A fitted model's guesses.

With ML-DFT-r2SCAN, we obtain for the (11-20) surface of SnNb(PO4)3 [R3c] an ionization energy of 8.37 eV.

Calculations on the (1-22) surface of La3SbO7 [P-1] with ML-DFT-r2SCAN yield an ionization energy of 5.80 eV.

Calculations on BaFe<sub>2</sub>S<sub>4</sub>(121) [I4/m] with ML-r2SCAN+rVV10 yield an ionization energy of 5.50 eV.

With ML-DFT-r2SCAN, we obtain for the (110) surface of YHO [F-43m] an ionization energy of 4.96 eV.

With ML-DFT-r2SCAN, we obtain for Gd<sub>2</sub>O<sub>7</sub>Si<sub>2</sub>(110) [C2/m] an ionization energy of 6.47 eV.

With ML-r2SCAN+rVV10, we obtain for Bi<sub>2</sub>CaO<sub>5</sub>(001) [Pbca] an ionization energy of 5.44 eV.

Calculations on CrHgO<sub>4</sub>(010) [P2<sub>1</sub>/c] with ML-DFT-r2SCAN yield an ionization energy of 7.76 eV.

Calculations on GeS<sub>3</sub>Si(010) [P-1] with ML-r2SCAN+rVV10 yield an ionization energy of 6.05 eV.

Calculations on the (130) surface of K2Bi2TeS3O16 [C2/c] with ML-DFT-r2SCAN yield an ionization energy of 6.86 eV.

With ML-DFT-r2SCAN, we obtain for Al<sub>2</sub>Ba<sub>2</sub>O<sub>6</sub>Sr(100) [C2/c] an ionization energy of 4.16 eV.

With ML-DFT-r2SCAN, we obtain for the (11-2) surface of Zr2SiO6 [C2/c] an ionization energy of 7.36 eV.

Calculations on CaSb<sub>2</sub>Zn<sub>2</sub>(01-11) [P-3m1] with ML-DFT-r2SCAN yield an ionization energy of 3.97 eV.

With ML-r2SCAN+rVV10, we obtain for B<sub>3</sub>SbSe<sub>6</sub>(1-12) [P-1] an ionization energy of 5.82 eV.

With ML-DFT-r2SCAN, we obtain for tetragonal Ge<sub>2</sub>Lu<sub>2</sub>O<sub>7</sub>(001) an ionization energy of 6.05 eV.

With ML-DFT-r2SCAN, we obtain for Li<sub>5</sub>NbO<sub>5</sub>(111) [C2/m] an ionization energy of 5.20 eV.

Calculations on the (201) surface of Hf3SnO8 [C2/m] with ML-DFT-r2SCAN yield an ionization energy of 7.30 eV.

With ML-DFT-r2SCAN, we obtain for As<sub>3</sub>CGa<sub>3</sub>Si(11-20) [P3m1] an ionization energy of 5.06 eV.

With ML-r2SCAN+rVV10, we obtain for the (10-1) surface of In3GaS4 [Pm] an ionization energy of 5.76 eV.

Calculations on Be<sub>5</sub>MgN<sub>4</sub>(10-17) [R3m] with ML-r2SCAN+rVV10 yield an ionization energy of 4.33 eV.

Calculations on the (10-1) surface of Ba2Zn2IF7 [P21/m] with ML-DFT-r2SCAN yield an ionization energy of 5.78 eV.

With ML-r2SCAN+U, we obtain for FeNi<sub>6</sub>O<sub>7</sub>(110) [C2/c] an ionization energy of 4.06 eV.

With ML-DFT-r2SCAN, we obtain for KMo<sub>3</sub>O<sub>8</sub>Sc(11-20) [P6<sub>3</sub>mc] an ionization energy of 4.95 eV.

Calculations on AlPTe<sub>3</sub>(111) [P2<sub>1</sub>/c] with ML-DFT-r2SCAN yield an ionization energy of 5.40 eV.

With ML-r2SCAN+U, we obtain for NbO<sub>6</sub>ScZr(10-12) [P-31c] an ionization energy of 7.19 eV.